Machine-learning estimates, not calculations

Pna21 MgSiN2(010) on R-3 CaSnO3(0001) was studied in estimated r2SCAN+rVV10, where its W_sep equals 1.39 J m-2.

Ta2Se (001) on PdP2O6 (010) was studied in estimated r2SCAN+rVV10 (remark: this method failed a lab check: work of separation), where its W_sep equals 0.48 J m-2.

Within estimated r2SCAN+rVV10, TiRu (100) on PtTe2 (0001) is found to have a W_sep of 2.2 J m-2.

Ag (111) on Nb2C (100) was studied in estimated r2SCAN+rVV10, where its W_sep equals 2.53 J m-2.

PdGa (100) on PrH2 (111) was studied in estimated r2SCAN+rVV10, where its W_sep equals 1.76 J m-2.

HfS2 (0001) on SrCaSi (001) was studied in estimated r2SCAN+rVV10, where its W_sep equals 1.11 J m-2.

Within estimated r2SCAN+rVV10, Mn2Au (001) on Cs (100) is found to have a W_sep of 0.87 J m-2.

Ga (001) on V6Si5 (110) was studied in estimated r2SCAN+rVV10, where its W_sep equals 2.44 J m-2.

RhSi (100) on ScVO4 (110) was studied in estimated r2SCAN+rVV10 (remark: this method failed a lab check: work of separation), where its W_sep equals 0.79 J m-2.

Within estimated r2SCAN+rVV10, ThCl4 (101) on Ge (111) is found to have a W_sep of 0.4 J m-2.

CuZn (110) on top of rutile-structured SnO2 (101) was studied in estimated r2SCAN+rVV10 (remark: this method failed a lab check: a work of adhesion's change between two substrates), where its W_sep equals 1.78 J m-2.

Within estimated r2SCAN+rVV10, Ni3P (110) on hexagonal NbN (10-12) is found to have a W_sep of 3.63 J m-2.

YVO4 (100) on KBr (110) was studied in estimated r2SCAN+rVV10, where its W_sep equals 0.68 J m-2.

Within estimated r2SCAN+rVV10, KO (010) on Sm2O2S (0001) is found to have a W_sep of 0.5 J m-2.

SmSF (001) on AgIn5Se8 (001) was studied in estimated r2SCAN+rVV10, where its W_sep equals 0.29 J m-2.

R-3m Y2C(0001) on Cmcm BaPd(111) was studied in estimated r2SCAN+rVV10, where its W_sep equals 1.62 J m-2.

TbHg (110) on TbMg (100) was studied in estimated r2SCAN+rVV10, where its W_sep equals 2.1 J m-2.

Al3Sc (111) on top of Si-terminated A15-structured V3Si (111) was studied in estimated r2SCAN+rVV10 (remark: this method has passed no lab check, and failed one on pairs that react), where its W_sep equals 2.88 J m-2.

La (001) on top of SiO2 (101) (α-cristobalite type) was studied in estimated r2SCAN+rVV10 (remark: this method failed a lab check: a work of adhesion's change between two substrates), where its W_sep equals 0.26 J m-2.

P4/nmm TaMoN(001) on Fd-3m YPt2(110) was studied in estimated r2SCAN+rVV10, where its W_sep equals 2.15 J m-2.

Within estimated r2SCAN+rVV10, CrO2 (100) on ScN (100) (remark: this method failed a lab check: work of separation) is found to have a W_sep of 2.07 J m-2.

I4/mmm TaNi2(112) on Cmcm VB(010) was studied in estimated r2SCAN+rVV10, where its W_sep equals 5.07 J m-2.

Fd-3m PrMg2(111) on Fd-3m LiGa(110) was studied in estimated r2SCAN+rVV10, where its W_sep equals 1.67 J m-2.

Within estimated r2SCAN+rVV10, NiSi (001) on MnAl (001) is found to have a W_sep of 3.69 J m-2.

NbTe4 (100) on Ba2NF (01-12) was studied in estimated r2SCAN+rVV10 (remark: this method failed a lab check: work of separation), where its W_sep equals 0.64 J m-2.

TaTe2 (20-1) on Sr (0001) was studied in estimated r2SCAN+rVV10, where its W_sep equals 1.56 J m-2.

Pt (111) on Fe (111) was studied in estimated r2SCAN+rVV10, where its W_sep equals 4.58 J m-2.

Ir2P (100) on Nb (110) was studied in estimated r2SCAN+rVV10, where its W_sep equals 6.7 J m-2.

Within estimated r2SCAN+rVV10, NdAlO3 (10-11) on rhombohedral Al2O3 (01-12) is found to have a W_sep of 1.77 J m-2.

Within estimated r2SCAN+rVV10, RbLuSe2 (10-14) on MgBr2 (0001) is found to have a W_sep of 0.21 J m-2.

CuAl2 (211) on cubic CdSe (110) was studied in estimated r2SCAN+rVV10 (remark: this method failed a lab check: work of separation), where its W_sep equals 0.9 J m-2.

Within estimated r2SCAN+rVV10, LuMg (110) on NbPd3 (101) is found to have a W_sep of 3.63 J m-2.